Surrogate-model predictions for materials that may not exist (not simulated directly).

InAsSb (Sb fraction 0.0625)–In0.5Al0.5As0.3125Sb0.6875 heterointerface, pseudomorphic on InP(001) | ML-HSE06 + spin-orbit coupling (remark: this method failed a lab check) | hole barrier from the first layer into the second: -0.32 eV
amorphous gallium-silicon-selenium (30 at.% Ga, 9 at.% Si and 61 at.% Se) | ML-HSE06 hybrid DFT (remark: a learned potential made the glass) | predicted gap without tail states: 2.58 eV
La6Co2C [C2/m], (40-1) surface | an ML model of the study of adsorption in HSE06+D4 (starting from r2SCAN's structures) | adsorption energy of S by HSE06+D4: -3.62 eV
amorphous Mo65Li20Si15 oxide | ML-r2SCAN with HSE06's shift (remark: a learned potential made the glass; this method failed a lab check) | predicted Tauc gap: 4.10 eV